Estimates for ideal, clean interfaces

ZnSiO₃(100) grown on TaBO₄(110); ML-r2SCAN+rVV10; work of separation: 1.24 J/m2